Estimated by a model fitted to DFT

formula; functional; remark; W_sep [J m⁻²]
LiGa(111)/Cd(0001) interface; ML-r²SCAN+rVV10; -; 0.93
TiSi2(010) (Fddd)/hexagonal Co(0001) interface; ML-r²SCAN+rVV10; -; 3.95
HfW2(111)/Ag(111) interface; ML-r²SCAN+rVV10; -; 3.19
CdP2(100)/AlGa3N4(010) [wurtzite (11-20)] interface; ML-r²SCAN+rVV10; -; 1.05
W(110) bonded to rhombohedral MoB2-type MoB2(10−14); ML-r²SCAN+rVV10; this method has passed no lab check, and failed one on pairs that react; 4.51
P-6m2 WN(10-10) on C2/c SnNb2O6(100); ML-r²SCAN+rVV10; this method failed a lab check: work of separation; 0.34
BaCO3(100)/InGaN2(100) [wurtzite (11-20)] interface; ML-r²SCAN+rVV10; -; 0.82
P2O5(100)/BeS(100) interface; ML-r²SCAN+rVV10; -; 0.62
Mg(0001) bonded to zircon-type HfSiO4(100); ML-r²SCAN+rVV10; this method failed a lab check: a work of adhesion's change between two substrates; 0.82
TiB2(10-12)/PbSe(100) interface; ML-r²SCAN+rVV10; this method failed a lab check: work of separation; 2.3
Ti(0001)/MoP(10-11) interface; ML-r²SCAN+rVV10; -; 4.85
TbZn(110)/hexagonal NbN(10-12) interface; ML-r²SCAN+rVV10; -; 3.74